Task: estimate the ML-r2SCAN result for LaAu6In in Pmm2.
Answer: bare Drude plasma energy 4.88 eV

Task: estimate the ML-r2SCAN result for Ti7Nb7AlFe16W in P4/mmm.
Answer: bare Drude plasma energy 3.35 eV

Task: estimate the ML-r2SCAN result for Co3Ni6Ga2 in Im-3m.
Answer: bare Drude plasma energy 4.63 eV

Q: What does ML-r2SCAN give for In7Si5SnPd2Pt2 in P-3m1?
A: The bare Drude plasma energy is 4.50 eV.